Calculated results with some random noise added

4H-silicon carbide [P6_3mc, #186], scandium replacing silicon paired with fluorine replacing carbon by approximate hybrid DFT (HSE06) => (+/0) CTL above the VBM 1.44 eV
tetragonal germania, vacant germanium site by approximate hybrid DFT (HSE06) (remark: v_Ge(0) can rearrange into a lower defect; the host may rearrange around v_Ge(0); the host may rearrange around v_Ge(-1); v_Ge can rearrange into a lower defect) => (0/−) CTL above the VBM 1.83 eV
MgO [Fm-3m], Ga on Mg's site next to a vacancy of O by approximate hybrid DFT (HSE06) => (3+/2+) CTL above the VBM 2.17 eV
ferroelectric orthorhombic hafnia, strontium replacing hafnium paired with carbon replacing oxygen by approximate hybrid DFT (HSE06) (remark: C_O–Sr_Hf(+5) has rearranged away from the named sites; C_O–Sr_Hf(+5) may not be converged; C_O–Sr_Hf(+4) has rearranged away from the named sites; C_O–Sr_Hf(+4) may not be converged) => (5+/4+) CTL above the VBM 0.21 eV
2H-WSe2 [P63/mmc], W vacancy by approximate hybrid DFT (HSE06) (remark: at or just beyond a band edge in HSE06) => (+/0) CTL above the VBM -0.43 eV
zirconium silicate [I4_1/amd, #141], nitrogen replacing oxygen by approximate hybrid DFT (HSE06) (remark: N_O(+5) can rearrange into a lower defect; N_O(+5) may not be converged; the host may rearrange around N_O(+4); the host may rearrange around N_O(+5)) => (5+/4+) CTL above the VBM 0.47 eV
rhombohedral perovskite LAO, vacant aluminum site paired with calcium replacing lanthanum by approximate hybrid DFT (HSE06) (remark: the host may rearrange around Ca_La–v_Al(+1); a lower state of Ca_La–v_Al(+1) may be missing; the host may rearrange around Ca_La–v_Al(0)) => (+/0) CTL above the VBM 1.1 eV
wurtzite gallium nitride [P6_3mc, #186], nitrogen interstitial paired with manganese replacing gallium by approximate hybrid DFT (HSE06) => (0/−) CTL above the VBM 1.86 eV
bromellite (beryllium oxide), lithium replacing beryllium paired with lithium replacing beryllium by approximate hybrid DFT (HSE06) => (−/2−) CTL above the VBM 2.45 eV
α-aluminum oxide [R-3c, #167], fluorine replacing oxygen paired with carbon replacing oxygen by approximate hybrid DFT (HSE06) => (2+/+) CTL above the VBM 2.68 eV
hexagonal boron nitride, vacant nitrogen site paired with aluminum replacing boron by approximate hybrid DFT (HSE06) => (+/0) CTL above the VBM 2.16 eV
cubic yttria [Ia-3, #206], vacant oxygen site paired with fluorine replacing oxygen by approximate hybrid DFT (HSE06) => (+/0) CTL above the VBM 4.86 eV
zincite (zinc oxide), tin replacing zinc by approximate hybrid DFT (HSE06) (remark: at or just beyond a band edge in HSE06) => (+/0) CTL above the VBM 2.81 eV
ordered Hf0.5Zr0.5O2 [Pc, #7], scandium replacing hafnium paired with nitrogen replacing oxygen, long-range-ordered alloy by approximate hybrid DFT (HSE06) => (3+/2+) CTL above the VBM 1.39 eV
Si2N2O [Cmc21], F on O's site next to a vacancy of O by approximate hybrid DFT (HSE06) (remark: at or just beyond a band edge in HSE06) => (2−/3−) CTL above the VBM 7 eV
cubic scandia [Ia-3, #206], zirconium replacing scandium paired with nitrogen replacing oxygen by approximate hybrid DFT (HSE06) => (0/2−) CTL above the VBM 5.45 eV
diamond cubic silicon [Fd-3m, #227], substitutional tellurium paired with substitutional selenium by approximate hybrid DFT (HSE06) => (+/0) CTL above the VBM 0.81 eV
zinc-blende gallium phosphide, vacant gallium site paired with cadmium replacing gallium by approximate hybrid DFT (HSE06) (remark: Cd_Ga–v_Ga can rearrange into a lower defect) => (2−/3−) CTL above the VBM 1.53 eV
IGZO [P2/m, #10], vacant indium site paired with a gallium-on-zinc antisite, long-range-ordered alloy by approximate hybrid DFT (HSE06) (remark: the host may rearrange around Ga_Zn–v_In(+1); Ga_Zn–v_In can rearrange into a lower defect) => (+/−) CTL above the VBM 1.28 eV